Surrogate-model predictions (not simulated directly).

## AuTl2 (Fm-3m, No. 225), Au_Tl + Tl_Au antisite pair, charge: 0
ML-r²SCAN results
formation energy of a close antisite pair: 1.0 eV